These calculated values have been blurred a little, so none is exact

Within approximate HSE06, a hafnium–oxygen divacancy in HfO2 (No. 29) is found to have a (-3/-2) charge transition level above the VBM of 5.25 eV.